Values estimated by a neural network for materials that may not exist

ML-r2SCAN meta-GGA predicts that the P_K + K_P antisite pair in hexagonal K$_6$MoP$_4$ (P6$_3$mc, No. 186) (charge: 0) has an energy cost of swapping two nearby atoms of 3.02 eV.